# Approximate values from a learned model

Calculations on BaSr3Ga8Ag3Pd in Amm2, #38 with ML-DFT-r2SCAN yield a bulk modulus K of 53 GPa.
With ML-r2SCAN and r2SCAN+rVV10, we obtain for PbZn26S27 in F-43m, #216 a high-frequency dielectric constant ε∞ of 5.66.